# Properties predicted by machine learning for known or invented materials

With ML-DFT-HSE06, we obtain for the (221) face of LuO<sub>6</sub>Ra<sub>2</sub>Ru in Fm-3m (from the bulk band edges) a VBM depth below vacuum of 5.27 eV.
Calculations on the (01-12) face of CuO<sub>3</sub>Pt in R-3 (from the bulk band edges) with ML-DFT-HSE06 yield a VBM depth below vacuum of 6.75 eV.
Calculations on the (100) face of La<sub>7</sub>O<sub>32</sub>Ta<sub>8</sub>Y in Imm2 (from the bulk band edges) with ML-DFT-HSE06 yield a VBM depth below vacuum of 6.76 eV.
With ML-DFT-HSE06, we obtain for the (100) face of AgBaFTe in P4/nmm (from the bulk band edges) a VBM depth below vacuum of 4.16 eV.